Properties predicted by machine learning for real and hypothetical materials.

| Formula | Space group | Method | Shear modulus [GPa] |
|---|---|---|---|
| OsSiAsP | #62 | ML-r2SCAN | 126 |
| Y3BBi | Pm-3m | ML-r2SCAN+rVV10 | 51 |
| Sc6CdO4(PO4)4 | #2 | ML-r2SCAN | 60 |
| La3Pd4Sn6 | #62 | ML-PBEsol | 35.5 |